{"formula": "amorphous Ti59Sb38La3 oxide", "xc": "an ML model of a learned potential", "density [g/cm³]": 4.50}
{"formula": "amorphous As27Sb3Se70", "xc": "an ML model of a learned potential", "density [g/cm³]": 4.30}
{"formula": "amorphous Ge15As33Te15Se37", "xc": "an ML model of a learned potential", "density [g/cm³]": 4.48}
{"formula": "amorphous As49Te51", "xc": "an ML model of a learned potential", "density [g/cm³]": 5.35}
{"formula": "amorphous Ta0.65Si0.3Sr0.05O1.571N0.469", "xc": "an ML model of a learned potential", "density [g/cm³]": 5.85}
{"formula": "amorphous Ge9Si20Te30Se41", "xc": "an ML model of a learned potential", "density [g/cm³]": 3.94}
{"formula": "amorphous Ge42Si46As12", "xc": "an ML model of a learned potential", "density [g/cm³]": 4.28}
{"formula": "amorphous Mg0.56Si0.37Y0.07O0.762N0.429", "xc": "an ML model of a learned potential", "density [g/cm³]": 3.09}
{"formula": "amorphous Si0.4Al0.33Sc0.21Ti0.06O1.153N0.384", "xc": "an ML model of a learned potential", "density [g/cm³]": 3.00}
{"formula": "amorphous (MgO)0.54(SiO2)0.46", "xc": "an ML model of a learned potential", "density [g/cm³]": 2.66}
{"formula": "amorphous As39Sb13S48", "xc": "an ML model of a learned potential", "density [g/cm³]": 3.57}
{"formula": "amorphous (MgO)0.452(SiO2)0.418(Al2O3)0.13", "xc": "an ML model of a learned potential", "density [g/cm³]": 2.66}
{"formula": "amorphous Sr0.51Si0.49O1.339N0.101", "xc": "an ML model of a learned potential", "density [g/cm³]": 3.63}
{"formula": "amorphous Ge19As6Se75", "xc": "an ML model of a learned potential", "density [g/cm³]": 3.97}
{"formula": "amorphous Ge4As19Se77", "xc": "an ML model of a learned potential", "density [g/cm³]": 4.15}
{"formula": "amorphous Si23S77", "xc": "an ML model of a learned potential", "density [g/cm³]": 1.79}